# Values estimated by a neural network for possibly hypothetical materials (not simulated directly)

* amorphous silicon magnesium yttrium oxynitride (Mg/(Si+Mg+Y) = 0.11, Y/(Si+Mg+Y) = 0.01, N/(N+O) = 0.39): ML-DFT-HSE06 (remark: a learned potential made the glass) estimated bandgap with tail states 4.47 eV
* Ge4SiSe6 (space group Cc), Fe on Si's site: an ML model of the study of a defect (r2SCAN+rVV10, against HSE06's band edges) (remark: further charges may be stable) defect formation energy for a midgap Fermi level, minimized over the allowed atomic chemical potentials 0.30 eV
* ordered GaSb0.5P0.5 (space group I-42d): ML-r2SCAN+rVV10 mean κ_lat at 300 K with no phonon–isotope scattering (r2SCAN phonon BTE) 29.3 W/m·K
* BaTl2Sb (space group P4mm): ML-r2SCAN+rVV10 ΔHf -0.58 eV/atom
* SrHf0.75Ti0.25O3/barium zirconate heterostructure, coherently strained to (001)-oriented La0.5Bi0.5In0.5Y0.5O3: an ML model of a dielectric-dependent hybrid + spin-orbit coupling (remark: this method failed a lab check) valence band step from BaZrO3 to SrHf0.75Ti0.25O3 0.11 eV
* nickel (001)–orthorhombic perovskite-structured yttrium orthoaluminate (001) interface: ML-r2SCAN+rVV10 with HSE06 band edges Schottky barrier to the conduction band 3.47 eV
* SnSe2 (stannic selenide) (space group Fdd2), point defect V_Se^{0}, Se-rich: ML-r2SCAN+rVV10 defect formation enthalpy ΔHf 1.06 eV
* SrMn2As2 (space group I4/mmm), temperature: 300: ML-r2SCAN+rVV10 mean κ_lat at 300 K with no phonon–isotope scattering (r2SCAN phonon BTE) 3.3 W/m·K